Neural-network predictions for possibly hypothetical materials (not calculations).

At the ML-DFT (r2SCAN) level, Ta4SnC2Se [P-6m2] shows a shear modulus μ of 88 GPa.